Source of all values: a machine-learned model estimating the named method's output, not calculations or measurements. Some random noise has been added.

For the bulk-to-interface transfer energy (dopant energy at the best interface site minus that in the semiconductor) for one Ga atom in place of a host Si atom in the interfacial region of AuGa2/SiGe(001) (remark: an idealized interface), the ML-r2SCAN value is -1.0 eV.
In the ML-r2SCAN description of an interface between HfGe2 and Si(001) containing one Na atom in an interstitial position (remark: an idealized interface), the segregation energy (final minus initial energy as the dopant leaves the semiconductor interior for the best interface site) is -1.0 eV.
Here the best-site segregation energy for Al at a site normally held by Si at the interface of WGe2 (MoSi2 type) on Si(111) (remark: an idealized interface) is given by ML-r2SCAN as -1.44 eV.
The ML-r2SCAN data give the interface segregation energy (referenced to the dopant inside the semiconductor, negative if the best interface site attracts it) for one Ni atom in an interstitial position where MoN meets Si(001) (remark: an idealized interface) as about -0.3 eV.
